Machine-learning estimates for possibly hypothetical materials

We ran ML-r²SCAN shifted to the HSE06 gap on K3CaF7 (Cm) and found that its long-wavelength birefringence is 0.259. When Cs2AgSc3F12 (R-3m, No. 166) is calculated with ML-r²SCAN shifted to the HSE06 gap, the long-wavelength birefringence is 0.0231. We ran ML-r²SCAN shifted to the HSE06 gap on Ca2BiF (P2_1/c, No. 14) and found that its long-wavelength birefringence is 0.135. We ran ML-r²SCAN+rVV10 shifted to the HSE06 gap on C12H36Cl2P4Mo (I-42m) and found that its long-wavelength birefringence is 0.0243. When C10H14CoN8O2 (C2/m, No. 12) is calculated with ML-r²SCAN+rVV10 shifted to the HSE06 gap, the long-wavelength birefringence is 0.214. When Si3H10Br3NO3Pb (C2) is calculated with ML-r²SCAN shifted to the HSE06 gap + spin-orbit coupling, the long-wavelength birefringence is 0.061. When Mg3MnFe2Sb3O15 (P2_12_12_1, No. 19) is calculated with ML-r²SCAN+U shifted to the HSE06 gap, the long-wavelength birefringence is 0.058. When CaYCuTe3 (Cmcm) is calculated with ML-r²SCAN+rVV10 shifted to the HSE06 gap, the long-wavelength birefringence is 0.070. We ran ML-r²SCAN+rVV10 shifted to the HSE06 gap on Na3La3TiS8 (R-3m) and found that its long-wavelength birefringence is 0.203. When PbNiS2O6 (C2/c, No. 15) is calculated with ML-r²SCAN+U shifted to the HSE06 gap, the long-wavelength birefringence is 0.073. We ran ML-r²SCAN shifted to the HSE06 gap on Ba2FeCrAsO3 (P4/nmm, No. 129) and found that its long-wavelength birefringence is 0.50. We ran ML-r²SCAN+rVV10 shifted to the HSE06 gap on SrLaO2At (Cmcm, No. 63) and found that its long-wavelength birefringence is 0.085. We ran ML-r²SCAN+rVV10 shifted to the HSE06 gap on SrAg2O2 (P-3m1) and found that its long-wavelength birefringence is 0.036. We ran ML-r²SCAN+rVV10 shifted to the HSE06 gap on Rb3KLi2Bi2 (P3m1, No. 156) and found that its long-wavelength birefringence is 0.114. When RbHIF7 (P-1) is calculated with ML-r²SCAN shifted to the HSE06 gap + spin-orbit coupling, the long-wavelength birefringence is 0.085. When Dy4N2Po3 (P2_1/c, No. 14) is calculated with ML-r²SCAN+rVV10 shifted to the HSE06 gap, the long-wavelength birefringence is 0.226. When Mg2HfTiN4 (P2/m) is calculated with ML-r²SCAN shifted to the HSE06 gap, the long-wavelength birefringence is 0.32. We ran ML-r²SCAN+rVV10 shifted to the HSE06 gap on CaSnBr4 (C2/m, No. 12) and found that its long-wavelength birefringence is 0.086. When Fr3MnH5 (I4/mcm, No. 140) is calculated with ML-r²SCAN shifted to the HSE06 gap, the long-wavelength birefringence is 0.0083. When Rb2ZnF4 (Fmmm, No. 69) is calculated with ML-r²SCAN+U shifted to the HSE06 gap, the long-wavelength birefringence is 0.0043. When RbBaCl3 (R3c, No. 161) is calculated with ML-r²SCAN+rVV10 shifted to the HSE06 gap, the long-wavelength birefringence is 0.0065. We ran ML-r²SCAN shifted to the HSE06 gap on C6H5NO7PbS (P-1, No. 2) and found that its long-wavelength birefringence is 0.35. When S6H13BrO5 (P2_1, No. 4) is calculated with ML-r²SCAN+rVV10 shifted to the HSE06 gap, the long-wavelength birefringence is 0.104. We ran ML-r²SCAN+U shifted to the HSE06 gap on Ca2BiInO6 (Cmc2_1, No. 36) and found that its long-wavelength birefringence is 0.073. We ran ML-r²SCAN+U shifted to the HSE06 gap on Ba2Co(OH)6 (P2_1/c, No. 14) and found that its long-wavelength birefringence is 0.0105. When Zn3Sn3Mo2O15 (P-31c, No. 163) is calculated with ML-r²SCAN shifted to the HSE06 gap, the long-wavelength birefringence is 0.118. We ran ML-r²SCAN shifted to the HSE06 gap on Rb3TlSb2O8 (P-3m1, No. 164) and found that its long-wavelength birefringence is 0.047. When Sr3Ge6O9N4 (P3, No. 143) is calculated with ML-r²SCAN shifted to the HSE06 gap, the long-wavelength birefringence is 0.0217. We ran ML-r²SCAN+U shifted to the HSE06 gap on LiMnP2O7 (C2) and found that its long-wavelength birefringence is 0.145. We ran ML-r²SCAN+rVV10 shifted to the HSE06 gap on RbBiOSe (Cc) and found that its long-wavelength birefringence is 0.36. We ran ML-r²SCAN+rVV10 shifted to the HSE06 gap on Sr2CaO3 (Fddd, No. 70) and found that its long-wavelength birefringence is 0.0013. We ran ML-r²SCAN+rVV10 shifted to the HSE06 gap on SrCa2SnS4 (P2/m, No. 10) and found that its long-wavelength birefringence is 0.029.